Estimates for ideal, clean interfaces

Crystal  Method  Remark  Ideal work of separation [J/m²]
film of WTe₂ (001) [Pmn2₁] on Pb₃O₄ (100) [Pbam]  surrogate r2SCAN+rVV10  this method failed a lab check: work of separation  0.27
P4/mmm PdHg(110) on Pmmn Cu3Al(001)  surrogate r2SCAN+rVV10  -  2.34
NiAl (110) on top of TiO₂ (110) (brookite type)  surrogate r2SCAN+rVV10  this method failed a lab check: a work of adhesion's change between two substrates  0.84
film of MgB₂ (101̄1) [P6/mmm] on Ti₃AlC (100) [Pm3̄m]  surrogate r2SCAN+rVV10  -  3.37
R-3m Sr2NBr(0001) on F-43m AlP(111)A  surrogate r2SCAN+rVV10  -  0.79
film of Cu₃Sn (001) [Pmmn] on CoSn₂ (100) [I4/mcm]  surrogate r2SCAN+rVV10  -  1.4
Ca(001) on LaAlO3(10−10) (rhombohedral perovskite structure)  surrogate r2SCAN+rVV10  this method failed a lab check: a work of adhesion's change between two substrates  1.13
film of CuRhO₂ (101̄4) [R3̄m] on BaSnO₃ (100) [Pm3̄m]  surrogate r2SCAN+rVV10  -  0.93
film of NdPt₂ (111) [Fd3̄m] on CdTe (111)B [F4̄3m]  surrogate r2SCAN+rVV10  this method failed a lab check: work of separation  2
film of GdNbO₄ (010) [C2/c] on Bi₂O₂Te (101) [I4/mmm]  surrogate r2SCAN+rVV10  -  0.38
film of La₂BiO₂ (101) [I4/mmm] on Ti₅Al₂C₃ (0001) [R3̄m]  surrogate r2SCAN+rVV10  -  2.67
film of V₃Sb (110) [Pm3̄n] on Mo₃Te₄ (011̄2) [R3̄]  surrogate r2SCAN+rVV10  -  3.02